# Values estimated by a neural network for known or invented materials (not simulated directly)

We ran ML-r²SCAN with HSE06 band edges on Se_i in MgZnSe2 (P-4m2, tetragonal) (remark: further charges may be stable) and found that its transition level below conduction band (+1/0) is 2.51 eV. We ran ML-hybrid DFT (HSE06) on Mg_Cu in chalcopyrite copper indium telluride (remark: further charges may be stable) and found that its transition level below conduction band (+1/0) is 0.00 eV. We ran ML-hybrid DFT (HSE06) on F_Mg in Tl3Mg2PaSe6 (C2/m, monoclinic) (remark: further charges may be stable) and found that its transition level below conduction band (+1/0) is 1.57 eV. When Ti_Sb in Ba2AgSb (Fm-3m, cubic) is calculated with ML-hybrid DFT (HSE06) (remark: further charges may be stable), the transition level below conduction band (+1/0) is 0.40 eV. We ran ML-r²SCAN with HSE06 band edges on Ga_Al in BaAl2O(BO3)2 (R32, rhombohedral) (remark: further charges may be stable) and found that its transition level below conduction band (+1/0) is 5.59 eV. We ran ML-r²SCAN+rVV10 with HSE06 band edges on Pt on Cd's site in CdInPS (R3m) (remark: further charges may be stable) and found that its transition level below conduction band (+1/0) is 1.04 eV. When H_i in MgCd7O8 (P3m1, trigonal) is calculated with ML-DD-RSH-CAM (remark: further charges may be stable), the transition level below conduction band (+1/0) is 0.15 eV. We ran ML-hybrid DFT (HSE06) on V_Cu in Cs2Rb4Cu3P3 (Cmcm, orthorhombic) (remark: further charges may be stable) and found that its transition level below conduction band (+1/0) is 1.31 eV. When Dy_Ba in barium zirconate (I4/mcm, tetragonal) is calculated with ML-hybrid DFT (HSE06) (remark: further charges may be stable; 4f levels left out), the transition level below conduction band (+1/0) is 0.02 eV. When Mn_Li in LiCuN (I4/mmm, tetragonal) is calculated with ML-hybrid DFT (HSE06) (remark: further charges may be stable), the transition level below conduction band (+1/0) is 0.22 eV. When S_O in lithium oxide (Fm-3m, cubic) is calculated with ML-r²SCAN with HSE06 band edges (remark: further charges may be stable), the transition level below conduction band (+1/0) is 5.72 eV. When Ba_Cs in CsAsS2 (Pbca, orthorhombic) is calculated with ML-hybrid DFT (HSE06) (remark: further charges may be stable), the transition level below conduction band (+1/0) is 0.72 eV. We ran ML-r²SCAN with HSE06 band edges on interstitial Cu in Se (Cmcm) (remark: further charges may be stable) and found that its transition level below conduction band (+1/0) is 0.37 eV. We ran ML-hybrid DFT (HSE06) on N_O in Bi2MgO5 (Pbca, orthorhombic) (remark: further charges may be stable) and found that its transition level below conduction band (+1/0) is 0.79 eV. When Cl_Se in Nb2Pd3Se8 (Pbam, orthorhombic) is calculated with ML-r²SCAN with HSE06 band edges (remark: further charges may be stable), the transition level below conduction band (+1/0) is 0.20 eV. We ran ML-hybrid DFT (HSE06) on interstitial H in Be2Zn3Cd2HgS8 (P21/c) (remark: further charges may be stable) and found that its transition level below conduction band (+1/0) is 0.54 eV. When C_P in Mg2Sn2AsP3 (P63mc, hexagonal) is calculated with ML-hybrid DFT (HSE06) (remark: further charges may be stable), the transition level below conduction band (+1/0) is 1.66 eV. We ran ML-r²SCAN+rVV10 with HSE06 band edges on N_Ga in B3GaN4 (P-43m, cubic) (remark: further charges may be stable) and found that its transition level below conduction band (+1/0) is 2.89 eV. We ran ML-DD-RSH-CAM on N_S in Sb2AsS2 (C2/m, monoclinic) (remark: further charges may be stable) and found that its transition level below conduction band (+1/0) is 0.80 eV. When V_Se in BaAs6Se8 (Imm2, orthorhombic) is calculated with ML-r²SCAN with HSE06 band edges (remark: further charges may be stable), the transition level below conduction band (+1/0) is 1.25 eV. When V_O in dolomite-type SrMg(CO3)2 is calculated with ML-DD-RSH-CAM (remark: further charges may be stable), the transition level below conduction band (+1/0) is 5.13 eV. When O_N in BaSi6N8 (Imm2, orthorhombic) is calculated with ML-hybrid DFT (HSE06) (remark: further charges may be stable), the transition level below conduction band (+1/0) is 0.32 eV. We ran ML-r²SCAN with HSE06 band edges on Sn_Ca in Ca2SnSiP4 (I-4, tetragonal) (remark: further charges may be stable) and found that its transition level below conduction band (+1/0) is 1.50 eV. We ran ML-hybrid DFT (HSE06) on Ca_Li in lithium cyanamide (I4/mmm, tetragonal) (remark: further charges may be stable) and found that its transition level below conduction band (+1/0) is 0.74 eV.